Properties predicted by machine learning for possibly hypothetical materials (not first-principles results).

1. Cu₃Ta₂O₈ (P1̄), Cu–Ta exchange defect, charge: 0: ML-r2SCAN antisite pair formation energy (nearby sites) 2.3 eV
2. Sr₉Ti₂Ge₄O₂₁ (C2/m), Sr–Ti exchange defect, charge: 0: ML-r2SCAN antisite pair formation energy (nearby sites) 4.2 eV
3. Sc₄P₃Te (R3̄m), P–Te exchange defect, charge: 0: ML-r2SCAN antisite pair formation energy (nearby sites) -0.1 eV
4. AgCd2AlTe4 (I-42m), Ag and Cd on each other's sites, charge: 0: ML-r²SCAN+rVV10 antisite pair formation energy (nearby sites) 0.2 eV
5. La2RuSi3 (Fmmm), La and Si on each other's sites, charge: 0: ML-r2SCAN antisite pair formation energy (nearby sites) 4.2 eV
6. Al₄SiS₈ (F4̄3m), Al–Si exchange defect, charge: 0: ML-r²SCAN+rVV10 antisite pair formation energy (nearby sites) 0.1 eV
7. Zr₃NbZn₄FeRu₃ (Amm2), Fe–Ru exchange defect, charge: 0: ML-r2SCAN antisite pair formation energy (nearby sites) -0.2 eV
8. AuAs (Pnma), Au and As on each other's sites, charge: 0: ML-r2SCAN antisite pair formation energy (nearby sites) 1.2 eV
9. NaYZrSe4 (R-3m), Na and Se on each other's sites, charge: 0: ML-r²SCAN+rVV10 antisite pair formation energy (nearby sites) 4.0 eV
10. RbSc₂F₇ (Cmmm), Rb–Sc exchange defect, charge: 0: ML-r2SCAN antisite pair formation energy (nearby sites) 3.7 eV
11. Mo2P2O7 (C2/c), Mo and P on each other's sites, charge: 0: ML-r2SCAN antisite pair formation energy (nearby sites) 3.6 eV
12. Mg₃Cu₂Al (Fd3̄m), Mg–Cu exchange defect, charge: 0: ML-r2SCAN antisite pair formation energy (nearby sites) 1.5 eV
13. Fe₁₀Co₄NiPd₉ (P3̄m1), Co–Ni exchange defect, charge: 0: ML-r2SCAN antisite pair formation energy (nearby sites) -0.1 eV
14. TaAs (Fm3̄m), As–Ta exchange defect, charge: 0: ML-r2SCAN antisite pair formation energy (nearby sites) 3.8 eV
15. RuPt₂ (I4/mmm), Ru–Pt exchange defect, charge: 0: ML-r2SCAN antisite pair formation energy (nearby sites) 0.3 eV
16. Sn2Ir2O7 (Fd-3m), Ir and Sn on each other's sites, charge: 0: ML-r2SCAN antisite pair formation energy (nearby sites) 1.8 eV